* trigonal ordered BeSe₀.₂Te₀.₈ [P3m1]: ML-r²SCAN effective LO phonon energy ħω_LO 59 meV
* monoclinic VLaN₃ [P2₁/c]: ML-r²SCAN effective LO phonon energy ħω_LO 54 meV
* orthorhombic TaK₃S₄ [Pnma]: ML-r2SCAN+rVV10 and r2SCAN effective LO phonon energy ħω_LO 21 meV
* monoclinic ZnGeAsP [Cc]: ML-r²SCAN effective LO phonon energy ħω_LO 37 meV
* monoclinic Sn₂ZrLi₂O₇ [C2/c]: ML-r²SCAN effective LO phonon energy ħω_LO 73 meV
* monoclinic V₂SnBaO₇ [Pc]: ML-r²SCAN effective LO phonon energy ħω_LO 42 meV
* monoclinic GaSiSe₃ [C2/m]: ML-r2SCAN+rVV10 and r2SCAN effective LO phonon energy ħω_LO 27 meV
* tetragonal potassium hexafluorostannate [P4₂/mnm]: ML-r²SCAN effective LO phonon energy ħω_LO 35 meV